Learned estimates of DFT results for materials that may not exist

Compound; Symmetry; Case; Theory; Remark; Result
Pd-Pt-Zn compound Pd5Pt4Zn; Pmmm, no. 47; -; ML-DFT (r2SCAN); -; magnetic moment per atom 0.002 Bohr magnetons per atom
CoAl(110) on a MgGa2O4(001) (spinel structure) substrate; -; -; ML-r2SCAN+rVV10; -; separation between the metal and substrate slabs 2.02 Å
Ca-Zn compound CaZn; R-3m, no. 166; -; ML-DFT (r2SCAN); -; wavelength of the reflectance dip 498 nm
Lu15ScZr16O56 (lutetium scandium zirconium oxide); C2, no. 5; -; ML-r2SCAN + SOC; -; VB spin-splitting coefficient α 0.0794 eV Å
Zr4C3N; R-3m; -; ML-DFT (r2SCAN); -; max. plasma freq. 4.64 eV
Ca3ZnO4 (calcium zinc oxide); P6_3/mmc, no. 194; -; ML-hybrid DFT (HSE06); -; volumetric mass density 3.78 g/cm3
Sr-Ir-Pt-Al compound Sr2IrPt3Al4; P-4m2, no. 115; -; ML-DFT (r2SCAN); -; minimum plasma energy ħω_p 3.34 eV
barium pyroborate; P-1, no. 2; F_O, in the growth that favours it most; ML-r2SCAN with HSE06 band edges; further charges may be stable; defect formation energy ΔH_D,q (q = 0, E_F = E_V) 2.32 eV